InGaSe₃ (#160) by ML-r2SCAN => r2SCAN electronic dielectric constant 7.66
CsRb₆Bi₃Se₈ (#7) by ML-r2SCAN and r2SCAN+rVV10 => electronic part of the relative permittivity (εel) 4.65
Sr₃Be₂O₅ (#14) by ML-HSE06 => electronic part of the relative permittivity (εel) 3.07
La3BiZn2O8 (P4mm) by ML-HSE06 => electronic part of the relative permittivity (εel) 4.71